Estimated by a model fitted to DFT

Calculations on diffusing W interstitials with charge +3 in SiC (space group F-43m) (3C) with estimated r2SCAN yield a migration enthalpy of 2.25 eV. Calculations on Li occupying one Hf site next to substitutional In on the Hf site in HfO2 (space group Pca21) with ML-estimated HSE06 yield a binding energy evaluated at the conduction band's bottom of -0.34 eV. With ML-estimated HSE06, we obtain for Au in interstitial configuration [-1] in rhombohedral LiTaO3 an activation energy for migration of 1.1 eV. Calculations on a nearest-neighbor pair of zirconium at a silicon site and carbon at a silicon site in β-Si3N4 with ML-estimated HSE06 yield a neutral-state association energy of 0.73 eV. Calculations on the nearest-neighbour pair of substitutional Y on the Zr site and Lu at a site normally held by Hf in HfZrO4 (space group Pc) (an ordered alloy) with ML-predicted HSE06 yield a pair binding energy at total charge 0 of 0.72 eV. With ML-HSE06, we obtain for Ga on Al's site next to Se on O's site in theta-Al2O3 a binding energy (positive if they attract) (Ga_Al(0) + Se_O(+3) → Ga_Al–Se_O(+3)) of 0.16 eV. With surrogate HSE06, we obtain for B occupying one Zn site and Cu occupying one Zn site side by side in wurtzite ZnO a binding energy for all-neutral constituents of 0.51 eV. Calculations on the Nb_Ga-Zr_Ga complex in β-Ga2O3 with surrogate HSE06 (remark: shallow levels aren't counted) yield a +2/+1 level relative to the VBM of 3.17 eV. Calculations on W migration by the interstitial mechanism in GaAs (space group F-43m) (zinc-blende, charge 0) with ML-estimated r2SCAN yield an energy barrier for diffusion (excluding formation) of 1.19 eV. With ML-HSE06, we obtain for interstitial Fe and the Ga_Ti substitutional defect side by side in rutile TiO2 a binding energy (positive if they attract) (Fermi level at the host's own trapped hole's level) of 0.46 eV. Calculations on a Ti_Zr substitution beside a niobium atom occupying a zirconium site in ZrSiO4 (space group I41/amd) with estimated HSE06 yield a binding energy for E_F pinned at the valence band's top of -0.16 eV. With ML-HSE06, we obtain for the Li_i-O_i complex in hexagonal La2O3 a reaction energy gain for Li_i(-1) + O_i(-2) → Li_i–O_i(-3) of 0.26 eV. Calculations on Ca on Zr's site next to Sn on Zr's site in baddeleyite (ZrO2) with estimated HSE06 (remark: shallow levels aren't counted) yield an energy of the -2/-4 transition above the valence band top of 4.53 eV. With estimated HSE06, we obtain for a boron atom occupying a beryllium site next to an Y_Be substitution in wurtzite BeO (space group P63mc) an energy released by the reaction B_Be(+1) + Y_Be(+1) → B_Be–Y_Be(+2) of -0.31 eV. Calculations on the C_Si-Pd_Si pair in silicon with ML-HSE06 yield a stabilization energy of the pair in C_Si(0) + Pd_Si(0) → C_Si–Pd_Si(0) of 0.62 eV. With ML-HSE06, we obtain for a single C atom replacing N in the first coordination shell of the Y_B substitutional defect in BN (space group F-43m) a binding energy (positive if they attract) (C_N(0) + Y_B(0) → C_N–Y_B(0)) of 0.69 eV.